{"compound": "Ni3Sr13Al8Ru8O48", "space_group": "R3m", "method": "ML-DFT (r2SCAN)", "bulk modulus [GPa]": 186}
{"compound": "Bi₂Ga₃S", "space_group": "P3̄m1", "method": "ML-r2SCAN+rVV10", "bulk modulus [GPa]": 43.4}
{"compound": "RaAg", "space_group": "P63/mmc", "method": "ML-DFT (r2SCAN)", "bulk modulus [GPa]": 17.4}
{"compound": "MgMn2Pd3", "space_group": "R32", "method": "ML-DFT (r2SCAN)", "bulk modulus [GPa]": 123}
{"compound": "HgVZn2Si4", "space_group": "P4mm", "method": "ML-DFT (r2SCAN)", "bulk modulus [GPa]": 102}
{"compound": "Fe₄Rh₃Sn₄Ti₄", "space_group": "P4̄3m", "method": "ML-DFT (r2SCAN)", "bulk modulus [GPa]": 144}
{"compound": "Cu₂MoZn₆", "space_group": "Pnn2", "method": "ML-DFT (r2SCAN)", "bulk modulus [GPa]": 130}
{"compound": "AgCsS₃Ti", "space_group": "R3̄m", "method": "ML-r2SCAN+rVV10", "bulk modulus [GPa]": 46.8}
{"compound": "Cs₂I₄Mn", "space_group": "I4/mmm", "method": "ML-r2SCAN+U+rVV10", "bulk modulus [GPa]": 14.9}
{"compound": "AlGeLa", "space_group": "C2/m", "method": "ML-DFT (r2SCAN)", "bulk modulus [GPa]": 73}
{"compound": "NiZn2", "space_group": "Pnma", "method": "ML-DFT (r2SCAN)", "bulk modulus [GPa]": 141}
{"compound": "CoFe₃In₃O₁₂Ti", "space_group": "R3", "method": "ML-r2SCAN+U", "bulk modulus [GPa]": 190}